## Zr (P63/mmc), dilute Mg solute
ML-r²SCAN results
heat of solution from its element: 0.23 eV

## Sr4Mg3Ga (#191)
ML-r²SCAN results
shear modulus: 13.3 GPa

## amorphous 91.9SiO2-8.1La2O3 (mol%)
ML-r2SCAN+rVV10 results
remark: a learned potential made the glass
formation energy: -3.09 eV/atom

## NpZnCoPdF12 (#42)
ML-r2SCAN+U and HSE06 results
electronic permittivity: 2.60

## Ba4AuSe3 (#47)
ML-r2SCAN+rVV10 results
bulk modulus: 37.7 GPa

## YGa6 contact on 6H-SiC(0001)
ML-r2SCAN with HSE06 band edges results
remark: this method failed a lab check
electron barrier: 0.91 eV

## Zr3Sc3Co12B7C (#167)
ML-r²SCAN results
energy of formation: -0.48 eV per atom

## Ag2CdGeS4(001) surface (#121), from the bulk band edges
ML-r²SCAN results
ionization potential: 5.27 eV

## Bi6PbO7 (#182)
ML-r2SCAN+U results
predicted band gap: 1.17 eV

## Na(110)/fluorite-structured CeO2(111) interface
ML-r2SCAN+rVV10 with HSE06 band edges results
electron barrier: 0.66 eV

## Co4AlSi5 (#156)
ML-r2SCAN, from the Fermi surface results
mean plasma frequency: 4.52 eV

## In6MoO12 (#148), In–Mo antisite pair, charge: 0
ML-r²SCAN results
energy to exchange two nearby atoms: 1.06 eV

## Al2AsP (#160)
ML-r2SCAN and r2SCAN+rVV10 results
electronic permittivity: 7.82

## P-3m1 Sm2O2Se(01-11) on Pm-3m BaNbO3(100)
ML-r2SCAN+rVV10 results
remark: this method failed a lab check
work of separation: 1.62 J/m²

## HfO2 covered by Pt3Be
ML-r²SCAN results
remark: a learned potential made the glass; this method failed a lab check
effective work function: 4.86 eV

## InPtSe (#164)
ML-r2SCAN+rVV10 results
shear modulus: 21.4 GPa

## Cu2WS4(001)/cubic ZnS(110) interface
ML-r2SCAN+rVV10 results
remark: this method failed a lab check
work of separation: 0.26 J/m²

## Y5Ga3Si2PC(0001) surface (#146)
ML-r²SCAN results
work function: 3.58 eV

## Cs3K3HgF8 (#166)
ML-r²SCAN results
hole mass: 11.3 m_e

## amorphous Ge46Hf23Si17Zr14 oxide
ML-r2SCAN+rVV10 results
remark: a learned potential made the glass
density: 4.99 g/cm³

## AlP (F-43m), Se on P's site
an ML model of the study of a defect (r2SCAN, against HSE06's band edges, with one trapped carrier's self-interaction removed) results
remark: further charges may be stable
defect's formation energy in mid-gap, under the growth that favours it: -0.23 eV

## EuYO3 (#2)
ML-r²SCAN results
mean electron mass: 21.3 electron masses

## ErFe2Al (#51)
ML-r²SCAN results
remark: 4f levels left out
predicted band gap: 0.00 eV

## K2TiO2Se (#15)
ML-r²SCAN results
mean electron mass: 2.12 electron masses